IIRC the ML-estimated modulus of compression of As2 Er2 O7 is around 120 GPa.
Meanwhile, the ML-estimated thermal conductivity κ of Pb3Ir14 is 17.1 W/(m K).
Students should remember that Sr2SiH8O8 has an ML-estimated volume per atom of 9.17 Å³ per atom.
Students should remember that Cs5Al3S7 has an ML-estimated Debye characteristic temperature of 165 K.
What's the ML-estimated dielectric constant of Mn4 Mo1 O21 Si2 V4? It's 12.
Under ambient conditions, NaGa(MoO4)2 has an ML-estimated melting point of 1158 K.
Typical ML-estimated E_g of Ag₂Sr₀.₇Ba₀.₃GeS₄: 2.03 eV
Quick answer: Gd₂V₀.₁Sn₁.₉O₇ has a room-temperature ML-estimated band gap E_g of 4.57 eV.
Answer: the room-temperature ML-estimated melting point of CdSe4SiSn is 890 K.
The ML-estimated highest Γ-point phonon frequency of Al3B4LaLu2O15 has a value of 1179 cm⁻¹.
The room-temperature ML-estimated band gap E_g in LiNd₀.₂Y₀.₈Se₂ is 1.82 eV.
The ML-estimated bandgap of Nb2 O9 Sn3 Zn1 is roughly 2.45 electron volts.
The ML-estimated incompressibility of GdCuO3 is 158 GPa (room temperature).
The tabulated ML-estimated volume per atom V₀ of Os2 P1 is 13.73 Å³/atom.
Room-temperature ML-estimated polycrystalline bulk modulus of Eu7 Se8 (P3₁21): 51 gigapascals
At ambient conditions the ML-estimated optical dielectric constant of Sr₂Ni₀.₁₆Pt₁.₈₄S₆ (P2₁/c) is 9.8.